These calculated values have been blurred a little, so none is exact

monoclinic HfO2 [P21/c], Zr on Hf's site next to interstitial H
functional: approximate HSE
E<sub>bind</sub> (Zr<sub>Hf</sub><sup>0</sup> + H<sub>i</sub><sup>1+</sup> → (Zr<sub>Hf</sub>-H<sub>i</sub>)<sup>1+</sup>, positive = bound): -0.1 eV

alpha-quartz silica [P3<sub>2</sub>21], C<sub>Si</sub>–Zr<sub>Si</sub> complex
functional: approximate HSE
E<sub>bind</sub> (neutral pair from neutral constituents, positive = bound): 1.47 eV

ZrSiO<sub>4</sub> (zirconium silicate) [I4<sub>1</sub>/amd], N<sub>O</sub>–Y<sub>Zr</sub> complex
functional: approximate HSE
remark: N_O–Y_Zr(+4) may not be converged; the host may rearrange around N_O–Y_Zr(+4); N_O(+5) can rearrange into a lower defect; N_O(+5) may not be converged; the host may rearrange around N_O(+5)
E<sub>bind</sub> (N<sub>O</sub><sup>5+</sup> + Y<sub>Zr</sub><sup>1-</sup> → (N<sub>O</sub>-Y<sub>Zr</sub>)<sup>4+</sup>, positive = bound): 1.9 eV

wurtzite GaN [P63mc], B on Ga's site next to C on N's site
functional: approximate HSE
E<sub>bind</sub> (B<sub>Ga</sub><sup>0</sup> + C<sub>N</sub><sup>0</sup> → (B<sub>Ga</sub>-C<sub>N</sub>)<sup>0</sup>, positive = bound): 0.27 eV

beta-Si3N4 [P63/m], interstitial H next to interstitial H
functional: approximate HSE
E<sub>bind</sub> (H<sub>i</sub><sup>1-</sup> + H<sub>i</sub><sup>1+</sup> → (H<sub>i</sub>-H<sub>i</sub>)<sup>0</sup>, positive = bound): 3.08 eV

cubic scandium oxide [Ia-3], Al<sub>Sc</sub>–Zr<sub>Sc</sub> complex
functional: approximate HSE
E<sub>bind</sub> (neutral pair from neutral constituents, positive = bound): 0.55 eV

monoclinic zirconia [P2<sub>1</sub>/c], Cl<sub>O</sub>–La<sub>Zr</sub> complex
functional: approximate HSE
remark: the host may rearrange around Cl_O(+3); the host may rearrange around La_Zr(+1)
E<sub>bind</sub> (Cl<sub>O</sub><sup>3+</sup> + La<sub>Zr</sub><sup>1+</sup> → (Cl<sub>O</sub>-La<sub>Zr</sub>)<sup>4+</sup>, positive = bound): 0.89 eV

sphalerite zinc selenide, Li<sub>Zn</sub>–V<sub>Zn</sub> complex
functional: approximate HSE
remark: Li_Zn–v_Zn can rearrange into a lower defect
E<sub>bind</sub> (Li<sub>Zn</sub><sup>1-</sup> + V<sub>Zn</sub><sup>1-</sup> → (Li<sub>Zn</sub>-V<sub>Zn</sub>)<sup>2-</sup>, positive = bound): -0.28 eV

c-indium oxide, C<sub>O</sub>–Hf<sub>In</sub> complex
functional: approximate HSE
E<sub>bind</sub> (C<sub>O</sub><sup>2+</sup> + Hf<sub>In</sub><sup>1+</sup> + 3 e⁻ → (C<sub>O</sub>-Hf<sub>In</sub>)<sup>0</sup>, positive = bound): -0.35 eV

4H-silicon carbide, S<sub>C</sub>–V<sub>C</sub> complex
functional: approximate HSE
E<sub>bind</sub> (S<sub>C</sub><sup>1+</sup> + V<sub>C</sub><sup>0</sup> → (S<sub>C</sub>-V<sub>C</sub>)<sup>1+</sup>, positive = bound): 1.94 eV

beta-Ga2O3 [C2/m], C on O's site next to Zr on Ga's site
functional: approximate HSE
E<sub>bind</sub> (E<sub>F</sub> at midgap, positive = bound): -0.72 eV

silicon-I, As<sub>Si</sub>–N<sub>i</sub> complex
functional: approximate HSE
E<sub>bind</sub> (E<sub>F</sub> at midgap, positive = bound): 0.53 eV

ordered Hf<sub>0.5</sub>Zr<sub>0.5</sub>O<sub>2</sub> [Pc], F<sub>O</sub>–O<sub>i</sub> complex, chemically ordered alloy
functional: approximate HSE
remark: the host may rearrange around F_O–O_i(0)
E<sub>bind</sub> (neutral pair from neutral constituents, positive = bound): 3 eV

wurtzite aluminum nitride [P6<sub>3</sub>mc], Ge<sub>Al</sub>–Hf<sub>Al</sub> complex
functional: approximate HSE
E<sub>bind</sub> (neutral pair from neutral constituents, positive = bound): 2.62 eV

alpha-alumina [R-3c], La<sub>Al</sub>–V<sub>O</sub> complex
functional: approximate HSE
E<sub>bind</sub> (neutral pair from neutral constituents, positive = bound): 0.61 eV

C [Fd-3m], N on C's site next to interstitial H
functional: approximate HSE
E<sub>bind</sub> (N<sub>C</sub><sup>1+</sup> + H<sub>i</sub><sup>0</sup> → (N<sub>C</sub>-H<sub>i</sub>)<sup>1+</sup>, positive = bound): 0.97 eV